ordered Sr2.5Ca0.5Al5Ni [Cm, monoclinic] / ML-r2SCAN meta-GGA / shear modulus: 32.6 GPa
SrLa2O4 [Fd-3m, cubic] / ML-r²SCAN and HSE06 / ion-clamped dielectric constant: 3.46